Estimates for ideal, clean interfaces

ruthenium(0001) on an AuSn4(010) substrate was studied in surrogate r2SCAN+rVV10, where its interface separation energy equals 2.8 J m⁻². Within surrogate r2SCAN+rVV10, Fm-3m Ca(110) on P-3m1 MgO2H2(0001) (remark: this method failed a lab check: work of separation) is found to have an interface separation energy of 0.7 J m⁻². Within surrogate r2SCAN+rVV10, P63/mmc Os(0001) on Fd-3m ScNi2(111) is found to have an interface separation energy of 5.3 J m⁻². pentatungsten trisilicide (110) on a hafnium dihydride (112) substrate was studied in surrogate r2SCAN+rVV10, where its interface separation energy equals 3.3 J m⁻². Within surrogate r2SCAN+rVV10, the cadmium(0001)/tungsten disilicide (001) (molybdenum disilicide type) interface (remark: this method has passed no lab check, and failed one on pairs that react) is found to have a work of interfacial separation per unit area of 1.6 J m⁻². the zinc(0001)/yttrium monosilicide (111) (CrB type) interface was studied in surrogate r2SCAN+rVV10 (remark: this method has passed no lab check, and failed one on pairs that react), where its work of interfacial separation per unit area equals 1.6 J m⁻². Within surrogate r2SCAN+rVV10, P-3m1 PtTe2(0001) on R-3m UO2F2(0001) (remark: this method failed a lab check: work of separation) is found to have an interface separation energy of 0.3 J m⁻². FeAl6(111) on a gold(111) substrate was studied in surrogate r2SCAN+rVV10, where its interface separation energy equals 2.7 J m⁻². the scandium(0001)/magnesium silicon nitride (100) (β-NaFeO2 type) interface was studied in surrogate r2SCAN+rVV10 (remark: this method failed its lab check), where its work of interfacial separation per unit area equals 2.8 J m⁻². I4/mcm Ta2Si(211) on R-3m NaTmS2(10-14) was studied in surrogate r2SCAN+rVV10 (remark: this method failed a lab check: work of separation), where its interface separation energy equals 1.4 J m⁻². Within surrogate r2SCAN+rVV10, I-43d Y2C3(110) on P-62m SrP(10-10) (remark: this method failed a lab check: work of separation) is found to have an interface separation energy of 1.7 J m⁻². Within surrogate r2SCAN+rVV10, CaTi2O4(001) on a lutetium pyrosilicate (110) substrate (remark: this method failed a lab check: work of separation) is found to have an interface separation energy of 1.8 J m⁻².